Surrogate-model predictions

With ML-predicted HSE06, we obtain for the Sc_Hf-Cu_i pair in HfO2 in Pca21 (remark: shallow levels aren't counted) a -2/-4 thermodynamic level (from VBM) of 6.02 eV.